# Output of a DFT surrogate for possibly hypothetical materials

| Formula | Symmetry | Method | Predicted energy gap [eV] |
|---|---|---|---|
| O9 Ta3 Y1 | P21/m, #11 | ML-hybrid DFT (HSE06) | 4.88 |
| Li1 Sb1 Yb1 | P63mc, #186 | ML-hybrid DFT (HSE06) | 0.34 |
| YNbO4 | P21/c | ML-hybrid DFT (HSE06) | 4.58 |
| F8 Fe3 Li2 | P4332, #212 | ML-hybrid DFT (HSE06) | 3.70 |
| Ca6HfZrF20 | P-1 | ML-hybrid DFT (HSE06) | 8.39 |
| Br1 O2 Sb1 Sr1 | Cmcm, #63 | ML-hybrid DFT (HSE06) | 3.99 |
| GeSe3 | P21/c | ML-hybrid DFT (HSE06) | 2.08 |
| RbBeF4 | P-1 | ML-hybrid DFT (HSE06) | 4.93 |
| Fe1 Sc1 Se3 | Ibam, #72 | ML-hybrid DFT (HSE06) | 1.31 |
| Al1 O3 Rh1 | Cmcm, #63 | ML-DD-RSH-CAM with spin-orbit coupling | 4.44 |
| Cl8 Hg1 Rb4 | P-1, #2 | ML-hybrid DFT (HSE06) | 1.51 |
| Ag1 Ca2 Ir3 Ni1 Rh1 | P2/c, #13 | ML-hybrid DFT (HSE06) | 0.00 |